Ba1 Cd1 O3 Pd1 (No. 12) by ML-r2SCAN → K 95 GPa
Cl8 Cs3 Mn1 (No. 21) by ML-r2SCAN+U → K 14 GPa
ordered K0.75Na0.25ErO2 (No. 166) by ML-r2SCAN → K 89 GPa
Be9In23Ag2H18N18 (P-1) by ML-r2SCAN+rVV10 → K 66 GPa